Output of a DFT surrogate for known or invented materials (not simulated directly).

## Hf-terminated SrHfO3(010)–Co(0001) interface
ML-r²SCAN+rVV10 results
remark: this method failed a lab check
interfacial work of separation: 1.47 J/m^2

## YSi(010)–Pt(111) interface
ML-r²SCAN+rVV10 results
remark: this method failed a lab check
interfacial work of separation: 3.96 J/m^2

## WSi2(110)–Cr(110) interface
ML-r²SCAN+rVV10 results
remark: this method failed a lab check
interfacial work of separation: 4.52 J/m^2

## Li2CO3(001)–CuPd(110) interface
ML-r²SCAN+rVV10 results
remark: this method failed a lab check
interfacial work of separation: 0.50 J/m^2

## Sn-terminated CaSnO3(010)–Rh(001) interface
ML-r²SCAN+rVV10 results
remark: this method failed a lab check
interfacial work of separation: 2.29 J/m^2

## MgO(001)–Sr(001) interface
ML-r²SCAN+rVV10 results
remark: this method failed a lab check
interfacial work of separation: 0.34 J/m^2

## Ti-terminated Ti2AlN(0001)–Rh(111) interface
ML-r²SCAN+rVV10 results
remark: this method failed a lab check
interfacial work of separation: 6.41 J/m^2

## HfGeO4(112)–K(110) interface
ML-r²SCAN+rVV10 results
remark: this method failed a lab check
interfacial work of separation: 1.41 J/m^2

## V2C(111)–Ba(110) interface
ML-r²SCAN+rVV10 results
remark: this method failed a lab check
interfacial work of separation: 1.85 J/m^2

## Re(0001) on VN(110) (rock salt structure)
ML-r²SCAN+rVV10 results
remark: this method failed a lab check
interfacial work of separation: 4.35 J/m^2

## RuAl(110) on TaSi2(11−21) (C40 structure)
ML-r²SCAN+rVV10 results
remark: this method failed a lab check
interfacial work of separation: 4.20 J/m^2

## MoO2(−101)–Hf(0001) interface
ML-r²SCAN+rVV10 results
remark: this method failed a lab check
interfacial work of separation: 4.18 J/m^2